Surrogate-model predictions for known or invented materials (not first-principles results)

ML-r²SCAN run on Ge1 O8 Ti3 in Immm, orthorhombic finished: predicted gap slope with log volume = -1.72 eV
ML-r2SCAN+SOC run on Nb8 Ni2 O15 in C2/c, monoclinic finished: valence spin splitting coefficient α = 0.0000 eV Å
ML-r²SCAN run on Ag2 La3 Pt2 Sn4 in Pm, monoclinic finished: highest plasma frequency = 3.35 eV
ML-r2SCAN+U run on B3 Ca3 Cr1 O9 in R-3, rhombohedral finished: predicted gap slope with log volume = -2.24 eV
ML-r²SCAN run on Na6 O22 Ti5 Zn9 in P2_1, monoclinic finished: largest clamped film e31f = 0.50 C/m²
ML-r²SCAN run on Ba1 Ca4 Pd3 in P4/mmm, tetragonal finished: interband ε2 (0.5 eV) = 50
ML-r²SCAN run on Ba1 Ga2 Sc1 in Cmcm, orthorhombic finished: longitudinal sound speed = 3.88 km/s
ML-r²SCAN run on Ir2 O1 in C2, monoclinic finished: volume = 13.1 Å³ per atom